# Learned estimates of DFT results for known or invented materials

With ML-DFT-r2SCAN, we obtain for W3ReC4 (Pmm2) an abs(P(EF)) of 3.2 %. Calculations on Co4Sn (R-3m) with ML-DFT-r2SCAN yield an abs(P(EF)) of 58.4 %. With ML-DFT-r2SCAN, we obtain for FeRuIn2 (Fm-3m) an abs(P(EF)) of 0.0 %. With ML-r²SCAN+D4, we obtain for Co2VTeSe8 (P2_1/m) an abs(P(EF)) of 10.8 %.